These calculated values have been blurred a little, so none is exact

Compound, Symmetry, Case, Method, Remark, Result
"Hf0.5Zr0.5O2 in hafnia's polar orthorhombic form, with Hf and Zr in alternate (001) planes", -, Ta at a Hf site beside Mg on the Hf site, approximate HSE06, some electrons of Mg_Hf–Ta_Hf(-5) may be the host's own; Mg_Hf–Ta_Hf(-5) may not be converged, transition level above valence band (-2/-5) 5.48 eV
orthorhombic Si2N2O, -, nearest-neighbor pair of a H_i interstitial and a C_N substitution, approximate HSE06, C_N–H_i(-2) is lower with its parts further apart, transition level for 0/-2 relative to the VBM 5.84 eV
m-HfO2, -, Si substituting for Hf as a nearest neighbour of N substituting for O, approximate HSE06, some electrons of N_O–Si_Hf(-2) may be the host's own; some electrons of N_O–Si_Hf(-3) may be the host's own, transition level for -2/-3 relative to the VBM 5.65 eV
α-quartz SiO2, -, substitutional N on the O site immediately neighbouring the B-on-Si substitution, approximate HSE06, B_Si–N_O(+3) may not be converged; B_Si–N_O(+2) has rearranged away from the named sites; the host may rearrange around B_Si–N_O(+2); the host may rearrange around B_Si–N_O(+3), +3/+2 level relative to the VBM 0.38 eV
wurtzite AlN, -, B on the Al sublattice in the first coordination shell of substitutional Si on the Al site, approximate HSE06, -, transition level above valence band (+2/+1) 0.53 eV
4H-SiC, -, Be atom occupying a Si site, approximate HSE06, -, 0/-1 level relative to the VBM 0.33 eV
wurtzite GaN, P63mc, one Mn atom in place of a host Ga atom and C occupying one Ga site side by side, approximate HSE06, -, ε(+1/0) referenced to the valence band edge 1.53 eV
alpha-Al2O3, -, nearest-neighbor pair of a vacant Al site and Y replacing an Al atom, approximate HSE06, Y_Al–v_Al can rearrange into a lower defect, -1/-3 thermodynamic level (from VBM) 2.06 eV
cubic BN, -, N vacancy beside Mg replacing a B atom, approximate HSE06, -, transition level above valence band (+1/0) 1.66 eV
monoclinic ZrO2, P21/c, C atom occupying an O site next to a Ge atom occupying a Zr site, approximate HSE06, -, (+2/-2) level measured from the valence band maximum 2.83 eV